# Values estimated by a neural network for real and hypothetical materials (not calculations)

P63/mmc Cr2AlC(10-10) on P-4m2 CdZnTe2(100) [zincblende (110)], fit 4 by ML-r²SCAN+rVV10 with HSE06 band edges (remark: this method failed a lab check) → n-type SBH 0.53 eV
tetragonal Ti2N(110) contact on cubic RuGe(100) by ML-r²SCAN+rVV10 with HSE06 band edges (remark: this method failed a lab check) → n-type SBH 0.37 eV
Cmcm NiB(110) on F-43m InAs(100) by ML-r²SCAN+rVV10 with HSE06 band edges (remark: this method failed a lab check) → n-type SBH -0.15 eV
cubic LaSe(100) contact on cubic PbS(100), coincidence cell 2 by ML-r²SCAN+rVV10 with HSE06 band edges (remark: this method failed a lab check) → n-type SBH -0.66 eV
bcc Cr(100) contact on cubic NaBr(100) by ML-r²SCAN+rVV10 with HSE06 band edges (remark: this method failed a lab check) → n-type SBH 0.80 eV
P4/mmm FePd(001) on Pnma NdRhO3(011) by ML-r²SCAN+rVV10 with HSE06 band edges (remark: this method failed a lab check; 4f levels left out) → n-type SBH 0.85 eV
cubic Cu3Au(100) contact on cubic BaZrO3(100) by ML-r²SCAN+rVV10 with HSE06 band edges (remark: this method failed a lab check) → n-type SBH 1.17 eV
hexagonal Re(0001) contact on cubic InP(110) by ML-r²SCAN+rVV10 with HSE06 band edges (remark: this method failed a lab check) → n-type SBH 0.09 eV